These calculated values have been blurred a little, so none is exact.

For a-Ti0.33Si0.67/Si interface model 4 with Se_Si in plane 1 (site 1, 4 Si in the first shell), the approximate r2SCAN (VASP, relaxed) shift of the electron barrier is -0.3 eV.
Approximate r²SCAN puts the upper bound on the migration barrier (within the (2 0 -1) plane) for He_i migration in β-Ga2O3 (net charge 0) at 1.53 eV.
Method: approximate r²SCAN; property: free energy of segregation to grain boundaries; structure: Cd in Co at 700 K; value: about -0.86 eV.
For a system consisting of a vacancy on the phosphorus sublattice adjacent to a beryllium substitutional on indium in zinc-blende InP, the approximate HSE binding energy (positive if they attract) (between neutral defects) is 2.1 eV.
The approximate r2SCAN+rVV10 with HSE06 band edges functional places the electron barrier from the lower sheet into the upper for 1L-BN/1L-phosphorene at 2.88 eV.
With the approximate r2SCAN+rVV10 with HSE06 band edges functional, the conduction offset (film less substrate) for orthorhombic BiVO4(010)/ferroelectric orthorhombic HfO2(100) works out to -2.82 eV.
The table lists the approximate r2SCAN+rVV10 with HSE06 band edges conduction offset (film less substrate) for tetragonal Si3Ge(112) [diamond structure (110)]/rhombohedral MoS2(0001) as about -0.67 eV.
The transition level above valence band (+1/0) obtained with approximate r²SCAN for a vacancy of Al next to a vacancy of O in alpha-Al2O3 (R-3c) is about 0.73 eV.
For the shift of the electron barrier of As for Si in plane 1 (site 1, with 2 Pt and 2 Si as neighbours) at a contact of amorphous Pt0.50Si0.50 on Si, sample 2, approximate r2SCAN (VASP, relaxed) yields about -0.25 eV.
This section concerns a selenium divacancy in sphalerite ZnSe, whose metastable transition level above valence band (+3/+2) in approximate r²SCAN is about 0.13 eV.
